## Ni<sub>5</sub>Ge<sub>3</sub>(100) (C2) deposited on AuI(001) (P4<sub>2</sub>/ncm)
ML-r2SCAN+rVV10 with HSE06 band edges results
remark: this method failed a lab check
E<sub>c</sub> − E<sub>F</sub> at the interface: 1.38 eV